A fitted model's guesses for materials that may not exist (not calculations).

compound	symmetry	case	method	remark	result
Cu2ScGaO4	P-3m1, trigonal	cobalt atom occupying a gallium lattice site (CoGa), growth conditions most conducive to defect formation	ML-r2SCAN with HSE06 band edges	further charges may be stable	E_form (EF at midgap) 0.3 eV
ordered Sr0.75Ca0.25O	Pm-3m, cubic	niobium in an interstitial position (Nb_{i})	an ML model of the study of a defect (r2SCAN, against HSE06's band edges)	further charges may be stable	defect formation energy at mid-gap under the most favorable growth conditions 1.4 eV
ordered Ga0.75Al0.25As	P-43m, cubic	nitrogen atom occupying an arsenic lattice site (NAs), growth conditions most conducive to defect formation	ML-r2SCAN with HSE06 band edges	further charges may be stable	E_form (EF at midgap) 2.5 eV
BaSc2Si3O10	P2_1/m, monoclinic	lanthanum atom occupying a barium lattice site (LaBa), growth conditions most conducive to defect formation	ML-r2SCAN with HSE06 band edges	further charges may be stable	E_form (EF at midgap) -0.4 eV
SnS2	P-3m1, trigonal	niobium atom occupying a tin lattice site (NbSn), growth conditions most conducive to defect formation	ML-r2SCAN+rVV10 with HSE06 band edges	further charges may be stable	E_form (EF at midgap) 0.8 eV
CaSn2F6	P-1, triclinic	scandium atom occupying a calcium lattice site (ScCa), growth conditions most conducive to defect formation	ML-r2SCAN+rVV10 with HSE06 band edges	further charges may be stable	E_form (EF at midgap) 0.7 eV
CuZnO2	I4_1/amd, tetragonal	zinc-on-copper antisite defect (ZnCu), growth conditions most conducive to defect formation	ML-r2SCAN with HSE06 band edges	further charges may be stable	E_form (EF at midgap) 0.7 eV
Cs5SbMo4O16	C2/c, monoclinic	molybdenum-on-antimony antisite defect (MoSb), growth conditions most conducive to defect formation	ML-r2SCAN with HSE06 band edges	further charges may be stable	E_form (EF at midgap) 1.0 eV
Sc2NiPdSb2	Pm, monoclinic	selenium atom occupying a nickel lattice site (SeNi), growth conditions most conducive to defect formation	ML-r2SCAN with HSE06 band edges	further charges may be stable	E_form (EF at midgap) 2.1 eV
Ba2MgGa2P4	C2/m	Al on Mg's site, in the growth that favours it most	ML-r2SCAN with HSE06 band edges	further charges may be stable	E_form (EF at midgap) 0.5 eV
Sc3AlW3S13	C2, monoclinic	potassium in an interstitial position (K_{i}), growth conditions most conducive to defect formation	ML-r2SCAN+rVV10 with HSE06 band edges	further charges may be stable	E_form (EF at midgap) 1.4 eV
CaZn2Te3	Cc, monoclinic	hydrogen in an interstitial position (H_{i})	an ML model of the study of a defect (r2SCAN+rVV10, against HSE06's band edges)	further charges may be stable	defect formation energy at mid-gap under the most favorable growth conditions 1.5 eV
Cu2WS4	I-42m, tetragonal	hydrogen in an interstitial position (H_{i}), growth conditions most conducive to defect formation	ML-r2SCAN+rVV10 with HSE06 band edges	further charges may be stable	E_form (EF at midgap) 1.8 eV
K6Na3Cu3Sb4	I4_1/acd, tetragonal	vacant antimony site (VSb), growth conditions most conducive to defect formation	ML-r2SCAN+rVV10 with HSE06 band edges	further charges may be stable	E_form (EF at midgap) 1.9 eV
AlNbO4	C2/m	O vacancy, in the growth that favours it most	ML-r2SCAN with HSE06 band edges	further charges may be stable	E_form (EF at midgap) 0.1 eV
HgCd2S3	Cc, monoclinic	zinc atom occupying a cadmium lattice site (ZnCd)	an ML model of the study of a defect (r2SCAN+rVV10, against HSE06's band edges, with one trapped carrier's self-interaction removed)	further charges may be stable	defect formation energy at mid-gap under the most favorable growth conditions 0.1 eV
GaAl2N3	Cc, monoclinic	gallium-on-aluminum antisite defect (GaAl), growth conditions most conducive to defect formation	ML-r2SCAN with HSE06 band edges	further charges may be stable	E_form (EF at midgap) 0.0 eV
AgCuZnSiTe4	I-4	interstitial H, in the growth that favours it most	ML-r2SCAN+rVV10 with HSE06 band edges	further charges may be stable	E_form (EF at midgap) 1.6 eV
CdInPSe	R3m, rhombohedral	gadolinium atom occupying a cadmium lattice site (GdCd)	an ML model of the study of a defect (r2SCAN+rVV10, against HSE06's band edges, with one trapped carrier's self-interaction removed)	further charges may be stable	defect formation energy at mid-gap under the most favorable growth conditions 0.9 eV
cubic perovskite SrSiO3	-	aluminum atom occupying a silicon lattice site (AlSi)	an ML model of the study of a defect (r2SCAN, against HSE06's band edges, with one trapped carrier's self-interaction removed)	further charges may be stable	defect formation energy at mid-gap under the most favorable growth conditions -1.7 eV
CsYCdS3	Cmcm, orthorhombic	nitrogen atom occupying a sulfur lattice site (NS)	an ML model of the study of a defect (r2SCAN+rVV10, against HSE06's band edges)	further charges may be stable	defect formation energy at mid-gap under the most favorable growth conditions 2.2 eV
Hf3PoO8	C222	Po vacancy, in the growth that favours it most	ML-r2SCAN with HSE06 band edges	further charges may be stable	E_form (EF at midgap) 1.3 eV
MgP2O6	C2/c, monoclinic	zirconium atom occupying a magnesium lattice site (ZrMg), growth conditions most conducive to defect formation	ML-r2SCAN with HSE06 band edges	further charges may be stable	E_form (EF at midgap) 1.6 eV
Ag2BeSiTe4	I-42m	Ag on Be's site, in the growth that favours it most	ML-r2SCAN+rVV10 with HSE06 band edges	further charges may be stable	E_form (EF at midgap) -0.2 eV
SrCaSi2As2P2	P2_12_12_1, orthorhombic	gadolinium atom occupying a calcium lattice site (GdCa), growth conditions most conducive to defect formation	ML-r2SCAN with HSE06 band edges	further charges may be stable	E_form (EF at midgap) 0.5 eV
Li2CN2	I4/mmm, tetragonal	hydrogen in an interstitial position (H_{i}), growth conditions most conducive to defect formation	ML-r2SCAN with HSE06 band edges	further charges may be stable	E_form (EF at midgap) 2.4 eV
ordered In0.75Al1.25O3	Ia-3d, cubic	iodine in an interstitial position (I_{i})	an ML model of the study of a defect (r2SCAN, against HSE06's band edges)	further charges may be stable	defect formation energy at mid-gap under the most favorable growth conditions 7.7 eV
ZnSiN2	Pna21	interstitial Cu, in the growth that favours it most	ML-r2SCAN with HSE06 band edges	further charges may be stable	E_form (EF at midgap) 4.8 eV
SrGa2Se4	Fddd, orthorhombic	indium atom occupying a gallium lattice site (InGa), growth conditions most conducive to defect formation	ML-r2SCAN with HSE06 band edges	further charges may be stable	E_form (EF at midgap) 0.1 eV
K2PtC2	P-3m1, trigonal	vacant carbon site (VC), growth conditions most conducive to defect formation	ML-r2SCAN with HSE06 band edges	further charges may be stable	E_form (EF at midgap) 2.2 eV
PbTi3O7	P2_1/m, monoclinic	chlorine atom occupying an oxygen lattice site (ClO), growth conditions most conducive to defect formation	ML-r2SCAN with HSE06 band edges	further charges may be stable	E_form (EF at midgap) 1.2 eV
TlVPS5	P-1, triclinic	calcium atom occupying a thallium lattice site (Ca_{Tl}), growth conditions most conducive to defect formation	ML-r2SCAN+rVV10 with HSE06 band edges	further charges may be stable	E_form (EF at midgap) 0.8 eV